Rough figures, taken from calculations and perturbed at random

Within approximate HSE06 hybrid DFT, a vacancy of Hf next to a vacancy of O in HfO2 in Pca21 (remark: the host may rearrange around v_Hf–v_O(+2); a lower state of v_Hf–v_O(+2) may be missing; the host may rearrange around v_Hf–v_O(+1)) is found to have a transition level above valence band (+2/+1) of 1.29 eV.